Values estimated by a neural network for known or invented materials

When monoclinic SrZnTeS5 (C2/c) is calculated with ML-DFT (r2SCAN), the static permittivity is 24.4.